Formula	Symmetry	System	Theory	E_form [eV]
La2 Ru1 Si2	No. 12	neutral La vacancy defect (VLa), La-rich	ML-DFT (PBEsol)	3.10
TlAlO2	Fd-3m	neutral O vacancy, O-rich	ML-hybrid DFT (HSE06)	5.51
Cu1 Se5 Y6	No. 12	neutral Cu vacancy defect (VCu), Cu-rich	ML-DFT (r2SCAN)	1.16
Nd2Hf2S7	Fd-3m	neutral S vacancy, S-rich	ML-DFT (r2SCAN)	3.39
Mn(OH)2 (manganese(II) hydroxide)	No. 5	neutral H vacancy defect (VH), H-rich	ML-r²SCAN+U	1.08
Pt3 Sn7	No. 186	neutral Pt vacancy defect (VPt), Pt-rich	ML-DFT (r2SCAN)	1.78
C3 Cr2 In1 Ti2	No. 194	neutral In vacancy defect (VIn), In-rich	ML-DFT (r2SCAN)	1.69
CuZn2AlS4	I-42m	neutral Al vacancy, Al-rich	ML-DFT (r2SCAN)	5.13
Ag1 As4 Cd3 Cu2	No. 6	neutral Cu vacancy defect (VCu), Cu-rich	ML-DFT (r2SCAN)	0.51
C5 Sc2 Zr5	No. 2	neutral C vacancy defect (VC), C-rich	ML-DFT (r2SCAN)	2.15
Ag1 K1 O4 Y2	No. 164	neutral O vacancy defect (VO), O-rich	ML-DFT (r2SCAN)	5.00
ErFe2Sn2	I4/mmm	neutral Fe vacancy, Fe-rich	ML-DFT (r2SCAN)	0.37
Cu2HgSiN2S2	P3m1	neutral Cu vacancy, Cu-rich	ML-DFT (r2SCAN)	0.83
CdSb2Se2S2	C2/m	neutral Cd vacancy, Cd-rich	ML-DFT (r2SCAN)	2.79
Al12 Cs2 In7	No. 174	neutral Cs vacancy defect (VCs), Cs-rich	ML-DFT (r2SCAN)	1.59
Fe1 Pt2	No. 139	neutral Fe vacancy defect (VFe), Fe-rich	ML-DFT (r2SCAN)	1.66